Estimates for ideal, clean interfaces

According to ML-r²SCAN+rVV10, an orthorhombic GeAsSe(001)/orthorhombic Ba2ZnSb2(010) stack has an ideal work of separation of 0.5 J/m2.
According to ML-r²SCAN+rVV10, a cubic ZrMo2(110)/hexagonal Mo2GaC(0001) stack has an ideal work of separation of 5 J/m2.
According to ML-r²SCAN+rVV10, a hexagonal TaB2(0001)/hexagonal TiB2(10-11) stack has an ideal work of separation of 5 J/m2.
According to ML-r²SCAN+rVV10, an orthorhombic Ge2ON2(110)/monoclinic GdTaO4(001) stack has an ideal work of separation of 2.1 J/m2.
According to ML-r²SCAN+rVV10, Pm-3m LaCd(111) on P3121 GeO2(10-10) (remark: this method failed a lab check: work of separation) has an ideal work of separation of 3.9 J/m2.
At the ML-r²SCAN+rVV10 level, a tetragonal In(101)/trigonal Mg3Sb2(01-11) stack (remark: this method failed a lab check: work of separation) shows an ideal work of separation of 0.6 J/m2.
According to ML-r²SCAN+rVV10, a hexagonal YbSi2(11-21)/tetragonal HfO2(001) stack (remark: this method failed a lab check: work of separation) has an ideal work of separation of 1.1 J/m2.
At the ML-r²SCAN+rVV10 level, a cubic NdPt2(110)/cubic Ca3PN(110) stack (remark: this method failed a lab check: work of separation) shows an ideal work of separation of 1.9 J/m2.
According to ML-r²SCAN+rVV10, a hexagonal LaGa2(10-11)/rhombohedral PdCoO2(01-12) stack has an ideal work of separation of 2.1 J/m2.
According to ML-r²SCAN+rVV10, a hexagonal WC(10-10)/cubic ThSe(100) stack has an ideal work of separation of 3.4 J/m2.
According to ML-r²SCAN+rVV10, a tetragonal BaSrTi2O6(100) [perovskite (110)]/monoclinic Ca3WO6(10-1) stack has an ideal work of separation of 1.6 J/m2.
According to ML-r²SCAN+rVV10, a cubic NbRh3(111)/cubic Fe3Si(100) stack has an ideal work of separation of 4.5 J/m2.